Neural-network predictions for known or invented materials (not calculations):

Calculations on the hafnium nickel selenide HfNiSe in Immm with ML-r2SCAN+rVV10 yield a Young's modulus of 136 GPa.

With ML-r2SCAN+rVV10, we obtain for LaSc2Bi3Se6O3 in I41/amd an elastic constant C66 of 62.8 GPa.

With ML-r2SCAN with spin–orbit coupling, we obtain for ordered Cs0.5K0.5TlCl2 in P2/m a coefficient α of the SOC-induced valence-band spin splitting of 0.0000 eV Å.

With ML-r2SCAN, of the electrons alone, at long wavelengths, we obtain for CuCa12Si16P3 in P1 a Δn of 0.210.